ML estimates:

* WSi<sub>2</sub> (110)/GaSe monolayer: ML-r2SCAN+rVV10 with HSE06 band edges (remark: this method failed a lab check) n-type barrier height 0.68 eV
* Pd (110)/SnO monolayer: ML-r2SCAN+rVV10 with HSE06 band edges (remark: this method failed a lab check) n-type barrier height 2.19 eV
* HfN (100)/TiS<sub>3</sub> monolayer: ML-r2SCAN+rVV10 with HSE06 band edges (remark: this method failed a lab check) n-type barrier height 0.07 eV
* Cu (100)/Bi<sub>2</sub>Se<sub>3</sub> monolayer: ML-r2SCAN+rVV10 with HSE06 band edges (remark: this method failed a lab check) n-type barrier height -0.80 eV
* monolayer PtTe2 on Sc(10-10): ML-r2SCAN+rVV10 with HSE06 band edges (remark: this method failed a lab check) n-type barrier height 1.28 eV
* Bi (01-12)/arsenene monolayer: ML-r2SCAN+rVV10 with HSE06 band edges (remark: this method failed a lab check) n-type barrier height 0.70 eV
* TaC (100)/SnSe monolayer: ML-r2SCAN+rVV10 with HSE06 band edges (remark: this method failed a lab check) n-type barrier height 0.36 eV
* Ni (100)/Bi<sub>2</sub>Te<sub>3</sub> monolayer: ML-r2SCAN+rVV10 with HSE06 band edges (remark: this method failed a lab check) n-type barrier height -0.61 eV
* TiC (100)/MoSi<sub>2</sub>N<sub>4</sub> monolayer: ML-r2SCAN+rVV10 with HSE06 band edges (remark: this method failed a lab check) n-type barrier height 0.77 eV
* monolayer MoSe2 on Cu3Au(111): ML-r2SCAN+rVV10 with HSE06 band edges (remark: this method failed a lab check) n-type barrier height 0.63 eV
* monolayer α-In2Se3 (tetrahedral In down) on Zr(0001): ML-r2SCAN+rVV10 with HSE06 band edges (remark: this method failed a lab check) n-type barrier height 0.56 eV
* Mg (0001)/PtS<sub>2</sub> monolayer: ML-r2SCAN+rVV10 with HSE06 band edges (remark: this method failed a lab check) n-type barrier height 1.24 eV
* AuIn<sub>2</sub> (111)/MoTe<sub>2</sub> monolayer: ML-r2SCAN+rVV10 with HSE06 band edges (remark: this method failed a lab check) n-type barrier height 0.53 eV
* NiAl (110)/antimonene monolayer: ML-r2SCAN+rVV10 with HSE06 band edges (remark: this method failed a lab check) n-type barrier height 0.67 eV
* AuAl<sub>2</sub> (111)/antimonene monolayer: ML-r2SCAN+rVV10 with HSE06 band edges (remark: this method failed a lab check) n-type barrier height 0.73 eV
* monolayer BiOBr on TiC(100): ML-r2SCAN+rVV10 with HSE06 band edges (remark: this method failed a lab check) n-type barrier height -0.20 eV